Machine-learning estimates, not calculations

* monoclinic HfO2, one Li atom in an interstitial position adjacent to the Na-on-Hf substitution: ML-estimated HSE06 binding energy (positive if they attract) (Na_Hf(-1) + Li_i(+1) → Na_Hf–Li_i(0)) 0.84 eV